Estimated by a model fitted to DFT

crystal	space group	system	method	result
Y3Al5O12	Ia-3d	Br migration by the interstitial mechanism, garnet, charge +1	estimated r2SCAN	hopping barrier for long-range diffusion 1.06 eV
HfZrO4	Pc	Cu in interstitial configuration, q = +1, ordered ferroelectric	ML-predicted HSE06	long-range migration barrier 1.15 eV
AlAs	F-43m	interstitial phosphorus diffusion, zinc-blende, charge 0	ML-r2SCAN	kinetic barrier to long-range diffusion 1.02 eV
SiC	-	Ba_C–V_C pair carrying total charge +2, 4H	ML-predicted r2SCAN	kinetic barrier to long-range diffusion 4.65 eV